Machine-learning estimates, not calculations

{"formula": "Fe4N(111) with a Ta2C(01-11) overlayer", "xc": "surrogate r²SCAN+rVV10", "ideal work of separation [J/m²]": 4.55}
{"formula": "LuPd(110) with an YbSi2(11-20) overlayer", "xc": "surrogate r²SCAN+rVV10", "ideal work of separation [J/m²]": 2.01}
{"formula": "ScVO4(110) with a PtS(110) overlayer", "xc": "surrogate r²SCAN+rVV10", "ideal work of separation [J/m²]": 0.65}
{"formula": "MgCN2(01-12) with a TaN(11-20) [P-6m2] overlayer", "xc": "surrogate r²SCAN+rVV10", "remark": "this method failed a lab check: work of separation", "ideal work of separation [J/m²]": 1.53}
{"formula": "Ca(100) with a FePd(101) overlayer", "xc": "surrogate r²SCAN+rVV10", "ideal work of separation [J/m²]": 2.43}
{"formula": "CuGaS2(101) with a VFeSb(110) overlayer", "xc": "surrogate r²SCAN+rVV10", "ideal work of separation [J/m²]": 1.8}
{"formula": "Fm-3m Au(100) on Pm-3m ThTe(110)", "xc": "surrogate r²SCAN+rVV10", "ideal work of separation [J/m²]": 2.36}
{"formula": "I4/mmm In(101) on I41/amd YSi2(001)", "xc": "surrogate r²SCAN+rVV10", "ideal work of separation [J/m²]": 1.27}
{"formula": "In(110) with a NbC(100) overlayer", "xc": "surrogate r²SCAN+rVV10", "ideal work of separation [J/m²]": 1.01}
{"formula": "MgTa2O6(100) with a ZnSb2O6(100) overlayer", "xc": "surrogate r²SCAN+rVV10", "ideal work of separation [J/m²]": 3.11}
{"formula": "TbZn(110) with a CoSn2(101) overlayer", "xc": "surrogate r²SCAN+rVV10", "ideal work of separation [J/m²]": 2.2}
{"formula": "CoCr2O4(110) with a PtCoO2(01-12) overlayer", "xc": "surrogate r²SCAN+rVV10", "remark": "this method failed a lab check: work of separation", "ideal work of separation [J/m²]": 1.64}
{"formula": "Ba2PCl(10-14) with a ZrRu(100) overlayer", "xc": "surrogate r²SCAN+rVV10", "remark": "this method failed a lab check: work of separation", "ideal work of separation [J/m²]": 2.19}
{"formula": "I4/mmm TiGa3(112) on P42/mnm CoF2(110)", "xc": "surrogate r²SCAN+rVV10", "remark": "this method failed a lab check: work of separation", "ideal work of separation [J/m²]": 1}
{"formula": "RbSmS2(0001) with a Ti2AlC(0001) overlayer", "xc": "surrogate r²SCAN+rVV10", "remark": "this method failed a lab check: work of separation", "ideal work of separation [J/m²]": 0.36}
{"formula": "ZrO2(111) (baddeleyite structure) covered by Pb(111)", "xc": "surrogate r²SCAN+rVV10", "remark": "this method failed a lab check: a work of adhesion's change between two substrates", "ideal work of separation [J/m²]": 0.43}
{"formula": "TaNi3(100) with a Cs(111) overlayer", "xc": "surrogate r²SCAN+rVV10", "ideal work of separation [J/m²]": 0.99}
{"formula": "Ta2AlC(0001) with a ZrSi2(010) overlayer", "xc": "surrogate r²SCAN+rVV10", "ideal work of separation [J/m²]": 5.35}
{"formula": "Zr(10-11) with a Nb4AlC3(0001) overlayer", "xc": "surrogate r²SCAN+rVV10", "ideal work of separation [J/m²]": 4.04}
{"formula": "P63/mmc TiSe(10-10) on I4/mmm Pa(101)", "xc": "surrogate r²SCAN+rVV10", "ideal work of separation [J/m²]": 2.52}
{"formula": "P6/mmm ZrB2(10-11) on Fm-3m InTe(111)", "xc": "surrogate r²SCAN+rVV10", "ideal work of separation [J/m²]": 1.38}
{"formula": "SrMg2As2(10-11) with a HfRu(110) overlayer", "xc": "surrogate r²SCAN+rVV10", "remark": "this method failed a lab check: work of separation", "ideal work of separation [J/m²]": 1.38}
{"formula": "SrNb2O6(011) with an AgCu2PS4(010) overlayer", "xc": "surrogate r²SCAN+rVV10", "ideal work of separation [J/m²]": 0.56}
{"formula": "ThRh3(110) with a V3B2(201) overlayer", "xc": "surrogate r²SCAN+rVV10", "ideal work of separation [J/m²]": 5.32}